These calculated values have been blurred a little, so none is exact

At the approximate HSE06 level, a N vacancy complexed with a B-on-N antisite in h-boron nitride (remark: B_N–v_N(-1) has rearranged away from the named sites) shows a binding energy (positive if they attract) (B_N(-1) + v_N(0) → B_N–v_N(-1)) of 1.6 eV.